Machine-learning estimates:

When Ba0.5Sr0.5TiO3/BaSnO3 on SrTiO3(001) is calculated with an ML model of a dielectric-dependent hybrid+SOC (remark: this method failed a lab check), the valence band offset of Ba0.5Sr0.5TiO3 with respect to BaSnO3 is 0.9 eV.